Output of a DFT surrogate for materials that may not exist.

According to ML-r2SCAN meta-GGA, Sr2Zn2O2TeS [P3m1] (at 300 K) has a lattice thermal conductivity without isotope scattering of 4.2 W m⁻¹ K⁻¹.
At the ML-r2SCAN meta-GGA level, BeSiN2 [I-42d, No. 122] (at 300 kelvin) shows a lattice thermal conductivity without isotope scattering of 182 W m⁻¹ K⁻¹.
At the ML-r2SCAN+rVV10 level, RbSe3Br [Pmna] shows a mean κ_lat at room temperature with no phonon–isotope scattering (r2SCAN phonon BTE) of 0.42 W m⁻¹ K⁻¹.
According to ML-r2SCAN meta-GGA, SrAl2PbO4(OH)4 [I41/a] (at 300 K) has a lattice thermal conductivity without isotope scattering of 3.5 W m⁻¹ K⁻¹.
At the ML-r2SCAN meta-GGA level, Co2Al4Se9 [C2/m] shows a mean κ_lat at room temperature with no phonon–isotope scattering (r2SCAN phonon BTE) of 6.4 W m⁻¹ K⁻¹.
At the ML-r2SCAN+rVV10 level, Mg3ZnGa2Ag4Te12Pb2 [P-1, No. 2] (at 300 kelvin) shows a lattice thermal conductivity without isotope scattering of 0.48 W m⁻¹ K⁻¹.
According to ML-r2SCAN meta-GGA, Li6AcPuMoO11 [C2, No. 5] (temperature: 300) has a mean κ_lat at room temperature with no phonon–isotope scattering (r2SCAN phonon BTE) of 2.01 W m⁻¹ K⁻¹.
At the ML-r2SCAN meta-GGA level, Cd2Nb2O7 [C2/m, No. 12] (at 300 kelvin) shows a lattice thermal conductivity without isotope scattering of 2.68 W m⁻¹ K⁻¹.
According to ML-r2SCAN+U, AlVSeO6 [P42nm] (at 300 K) has a lattice thermal conductivity without isotope scattering of 12.4 W m⁻¹ K⁻¹.
According to ML-r2SCAN+rVV10, Lu2SnS5 [Imm2, No. 44] (temperature: 300) has a mean κ_lat at room temperature with no phonon–isotope scattering (r2SCAN phonon BTE) of 5.2 W m⁻¹ K⁻¹.
According to ML-r2SCAN meta-GGA, InAl2P3 [Cmc2_1, No. 36] (at 300 kelvin) has a lattice thermal conductivity without isotope scattering of 28.1 W m⁻¹ K⁻¹.
At the ML-r2SCAN meta-GGA level, Sr5Si2N6 [C2/m] shows a mean κ_lat at room temperature with no phonon–isotope scattering (r2SCAN phonon BTE) of 1.66 W m⁻¹ K⁻¹.
According to ML-r2SCAN+rVV10, CsSmGeS4 [P212121] (at 300 K) has a lattice thermal conductivity without isotope scattering of 0.93 W m⁻¹ K⁻¹.
According to ML-r2SCAN meta-GGA, ThOTe [P4/nmm, No. 129] (at 300 kelvin) has a lattice thermal conductivity without isotope scattering of 5.4 W m⁻¹ K⁻¹.
According to ML-r2SCAN meta-GGA, Ga15Sn8IrO32 [P1] (at 300 K) has a lattice thermal conductivity without isotope scattering of 2.10 W m⁻¹ K⁻¹.
According to ML-r2SCAN meta-GGA, PaTa2B3O12 [Fddd, No. 70] (temperature: 300) has a mean κ_lat at room temperature with no phonon–isotope scattering (r2SCAN phonon BTE) of 15.0 W m⁻¹ K⁻¹.